{"formula": "tetragonal PtIrNiCo", "sg": "I-4m2", "xc": "ML-DFT-r2SCAN", "log moment slope with log volume": 0.84}
{"formula": "orthorhombic BiSc2SbO7", "sg": "Imma", "xc": "ML-r2SCAN shifted to the HSE06 gap", "onset of direct absorption at 1 per μm [eV]": 4.50}
{"formula": "orthorhombic Au7Sn8Cu3Ca9Sr3", "sg": "Cmce", "xc": "ML-DFT-r2SCAN", "universal anisotropy index": 0.179}
{"formula": "niobium(110)/wurtzite-type beryllium oxide (11−20)", "xc": "ML-r2SCAN+rVV10", "spacing [Å]": 2.20}
{"formula": "hexagonal AlAg2Sc", "sg": "P63/mmc", "xc": "ML-DFT-r2SCAN", "width of hyperbolic range [eV]": 0.000}
{"formula": "CoAl5", "sg": "Pmma", "xc": "ML-DFT-r2SCAN", "resistivity times mean free path [×10⁻¹⁶ Ω m²]": 15.6}
{"formula": "tetragonal W2Ru6SnNi2In", "sg": "I-4", "xc": "ML-DFT-r2SCAN", "interband ε2 (1.5 eV)": 41.8}
{"formula": "BaVS3", "sg": "Cc", "case": "V vacancy, in the growth that favours it most", "xc": "ML-r2SCAN with HSE06 band edges", "remark": "further charges may be stable", "formation energy with Fermi level at valence band top (charge 0) [eV]": 1.73}
{"formula": "tetragonal MgZn3Pt4La2", "sg": "P-4m2", "xc": "ML-DFT-r2SCAN", "states at Fermi level with spin-orbit coupling [per eV per atom]": 0.432}
{"formula": "tetragonal Zn7CaSi3S8", "sg": "P-4m2", "xc": "ML-DFT-r2SCAN", "strongest infrared line's intensity [km/mol]": 1521}
{"formula": "tetragonal TaHfAs", "sg": "I4/mmm", "xc": "ML-DFT-r2SCAN", "least unscreened plasma energy over polarisations [eV]": 3.58}
{"formula": "orthorhombic niobium monoboride (001)/hexagonal molybdenum diselenide (0001) interface", "xc": "ML-r2SCAN+rVV10", "interface dipole [eV]": -0.74}